# Surrogate-model predictions for possibly hypothetical materials

| formula | symmetry | case | functional | remark | result |
|---|---|---|---|---|---|
| orthorhombic Li$_{4}$Au$_{4}$Cd$_{3}$ | Immm, orthorhombic | - | ML-DFT-r2SCAN | - | estimated band gap 0.0 eV |
| SrYCr2O8 | F222 | - | ML-r2SCAN+U and HSE06 | - | static dielectric constant 11 |
| BaOF | C2/m | - | ML-DFT-r2SCAN | - | static dielectric constant 9 |
| cubic BeZnCd$_{6}$Te$_{4}$Se$_{4}$ | P$\bar{4}$3m, cubic | - | ML-r2SCAN and r2SCAN+rVV10 | - | static dielectric constant 10 |
| monolayer SnO on Mo(110) | - | - | ML-r2SCAN+rVV10 | - | W$_{ad}$ (unrelaxed) 1.7 J m⁻² |
| monoclinic CoGaNbS$_{5}$ | P2$_{1}$/m, monoclinic | (001) facet | ML-r2SCAN+rVV10 | - | work function 6.0 eV |
| orthorhombic Ba$_{3}$Ti$_{2}$O$_{7}$ | Fmm2, orthorhombic | Ir-on-O substitution | ML-r2SCAN with HSE06 band edges | further charges may be stable | acceptor ionization energy (−/0) 2.6 eV |
| monoclinic Sc$_{2}$W$_{3}$O$_{12}$ (scandium tungstate) | C2/c, monoclinic | - | ML-DFT-r2SCAN | - | bulk modulus 82 GPa |
| YMgAlB6 | Pmma | (100) surface | ML-DFT-r2SCAN | - | work function 4.0 eV |
| monoclinic LiBS$_{2}$O$_{8}$ | Pc, monoclinic | - | ML-r2SCAN+U and HSE06 | - | high-frequency dielectric constant 2.3 |
| Ba(110) on MoSi2(001) (molybdenum disilicide structure) | - | - | ML-r2SCAN+rVV10 | this method failed a lab check | interfacial work of separation 2.1 J m⁻² |
| tetragonal CaLa$_{2}$Mg | P4mm, tetragonal | paired Mg-on-La and La-on-Mg antisites, charge: 0 | ML-DFT-r2SCAN | - | antisite pair formation energy (nearby sites) 0.3 eV |